To the reader: each result here is what a machine-learned model estimates the named functional would give, not a calculation or measurement. Some random noise has been added.

The short answer is that the surrogate HSE06 neutral binding energy (referenced to the two isolated neutral defects, positive if pairing is favoured) for P occupying one Si site in the first coordination shell of an interstitial Zr atom in SiGe (F-43m) is about 0.8 eV.
Within the surrogate r2SCAN+rVV10 approximation, the relaxed adhesion energy (work per area to split the interface, minimized over which surface keeps the impurity) for Li(110) deposited over 10.4 H atoms per square nanometre on rock salt-type HfC(110) (remark: this method has passed no lab check, and failed one on pairs that react) takes the value about 2.2 J/m².
Here the binding energy (drop in energy from two distant neutral defects to one neutral pair) for the Re-on-Zn substitution and the Zr_Zn substitutional defect side by side in zinc-blende ZnSe is given by surrogate HSE06 as 1.6 eV.
With exchange and correlation described by surrogate HSE06, the binding energy for a complex of the H_S substitutional defect and substitutional Cl on the S site at nearest-neighbour separation in ZnS (remark: all defects neutral) is 1.6 eV.
Applied to the first-neighbour pair formed by an extra Mn atom between lattice sites and a single As atom replacing C in diamond, surrogate HSE06 gives the defect binding energy (pair and separate parts all uncharged, positive means bound) as 1.1 eV.
According to surrogate r2SCAN, the segregation energy per atom (most stable interface position minus a position inside the semiconductor) for a single H interstitial at the buried interface of Zr3Cu4Si2 (relaxed from COD 1539121)-covered Si(110) (remark: an idealized interface) equals about -1.2 eV.
For the nearest-neighbour configuration of substitutional Pt on the B site and one In atom in place of a host B atom in bulk hexagonal BN (remark: all defects neutral), surrogate HSE06 gives the pairwise binding energy as 1.1 eV.
Our surrogate HSE06 estimate of the pair binding energy for the first-neighbour pair formed by the Ru-on-Mo substitution and a single Sc interstitial in bulk 2H-MoS2 (remark: all defects neutral) is 1.22 eV.
The surrogate HSE06 number for the defect-pair binding energy of Ca substituting for W and the Ge_W substitutional defect side by side in WSe2 (P63/mmc) (remark: all defects neutral) is about 0.55 eV.
For reference, the surrogate HSE06 interstitial trapping energy (energy before capture minus energy after, neutral charge states throughout) for W at an interstitial site bound to a single Be4V defect in Si is 2.64 eV.
What does surrogate HSE06 give for the pair binding strength (energy by which the neutral pair lies below its separate neutral constituents) of a single H atom replacing O and the Nb-on-Ti substitution on neighbouring sites in anatase TiO2? about 1.1 eV.
For the Ba(110)/CuAl2-type Ta2Si(112) junction incorporating Zr at an areal density of 11.4 nm^-2 (remark: this method has passed no lab check, and failed one on pairs that react), the surrogate r2SCAN+rVV10 interfacial work of separation (both surfaces relaxed, impurity retained by the one that binds it more strongly) is 1.7 J/m².
For the Zr_i defect located at the Si(001)/ScPd2Ga boundary (remark: an idealized interface), the surrogate r2SCAN solute segregation energy (energy with the dopant at its preferred interface site less that with it in the semiconductor) is -1.7 eV.
Method: surrogate HSE06; property: neutral-pair binding energy (positive when the pair is more stable than its separate neutral parts); structure: a defect pair in germanium with the Te_Ge substitutional defect next to a single Be atom replacing Ge; value: 2.55 eV.
When a single Mg atom replacing Si at the amorphous HfO2/Si(001) interface (remark: an idealized interface; a learned potential made the glass) is treated with surrogate r2SCAN, the segregation energy (dopant energy at the best interface site minus that inside the semiconductor) is -1.62 eV.
For reference, the surrogate r2SCAN relaxed separation energy per unit area for a layer of Ir(111) on a substrate of YTaO4(010) (M′-fergusonite structure) with B at a dose of 7.5e14 cm^-2 sandwiched between them (remark: not checked against measurements) is 1.7 J/m².
